Machine-learning estimates for real and hypothetical materials (not first-principles results)

Ge (I41/amd), dilute Ru solute by ML-DFT (r2SCAN) -> solution energy relative to the elemental solute 0.4 eV
Ge (001) with a NiSb2 overlayer by ML-r2SCAN with HSE06 band edges (remark: this method failed a lab check) -> barrier height Φ_Bn 0.7 eV
monoclinic O6 Pb2 Zr1 (C2/m), temperature: 300 by ML-DFT (r2SCAN) -> mean κ_lat at 300 K with no phonon–isotope scattering (r2SCAN phonon BTE) 8 W m⁻¹ K⁻¹
hexagonal GaN (10-10) on top of orthorhombic Na3AgO2 (001) by ML-r2SCAN+rVV10 with HSE06 band edges -> valence band step from Na3AgO2 to GaN 0.0 eV
amorphous Li10Sb72S18 by ML-r2SCAN with HSE06's shift (remark: a learned potential made the glass; this method failed a lab check) -> predicted Tauc bandgap E_g 0.4 eV
P42/mnm CoGa3(001) on Pnma MoO3(100) by ML-r2SCAN+rVV10 with HSE06 band edges (remark: this method failed a lab check) -> barrier height Φ_Bn 0.3 eV
monoclinic Fe1 S3 Y1 (C2/m) by ML-hybrid DFT (HSE06) -> predicted band gap E_g 1.8 eV
tetragonal Ga1 Pt1 Rh6 (I4mm), (112) surface plane by ML-RPBE -> E_ads of OH (RPBE) 0.3 eV
monolayer SnS on a HfN (100) electrode by ML-r2SCAN+rVV10 with HSE06 band edges (remark: this method failed a lab check) -> barrier height Φ_Bn 0.5 eV
BNH glass (atomic ratio B:N:H = 45:17:38, ρ = 2.378 g/cm³) by ML-r2SCAN+rVV10 (remark: a learned potential made the glass) -> E 322 GPa
monoclinic O21 Pt2 Se4 Sn1 Te2 (C2/m) by ML-r2SCAN+rVV10 -> predicted band gap E_g 1.8 eV
monolayer MoSi2N4 on a Ca2N electrode by ML-r2SCAN+rVV10 with HSE06 band edges (remark: this method failed a lab check) -> barrier height Φ_Bn -0.2 eV
hexagonal Al5 C3 N1 (P6_3mc), point defect B_{C} by ML-hybrid DFT (HSE06) (remark: further charges may be stable) -> acceptor level (0/-) above E_v 0.1 eV
amorphous Hf48Au38Ga9W5 oxynitride with 19% N by ML-r2SCAN with HSE06's shift (remark: a learned potential made the glass; this method failed a lab check) -> predicted Tauc bandgap E_g 3.2 eV
Ca6InAgAu (C2/c), (11-3) surface by ML-DFT (r2SCAN) -> surface formation energy 0.6 J m-2
NdAc3Zn4O10 (P1) by ML-DFT (r2SCAN) (remark: without LO-TO splitting) -> maximum zone-center phonon frequency (no LO-TO splitting) 621 cm⁻¹
Pr12Sn3AsC4 (I4mm), (110) surface by ML-DFT (r2SCAN) -> work function Φ 2.5 eV
orthorhombic Al1 Sb1 Sr2 (Cmcm) by ML-DFT (r2SCAN) -> predicted band gap E_g 0.0 eV
hexagonal C1 Cr2 Ga1 (P6_3/mmc) by ML-DFT (r2SCAN) -> ρ(300 K) 46 micro-ohm cm
rhombohedral Pt1 S8 Ti3 (R-3m) by ML-r2SCAN+rVV10 -> formation energy from the elements -1.2 eV per atom
ZrNi on SiGe(110) by ML-r2SCAN with HSE06 band edges (remark: this method failed a lab check) -> barrier height Φ_Bn 0.6 eV
SrSnO3/NaTa0.5Nb0.5O3 on SrHf0.5Ti0.5O3(001) by an ML model of a dielectric-dependent hybrid + SOC (remark: this method failed a lab check) -> valence band step from NaTa0.5Nb0.5O3 to SrSnO3 -0.7 eV
orthorhombic Cu9 O26 Zn3 Zr7 (Cmcm), (100) surface plane by ML-DFT (r2SCAN) -> surface formation energy 1.2 J m-2
cubic Ir (110)/full-Heusler Co2FeAl (100), coincidence cell 2 by ML-r2SCAN+rVV10 (remark: this method failed a lab check) -> work of separation (WoS) 6.1 J m-2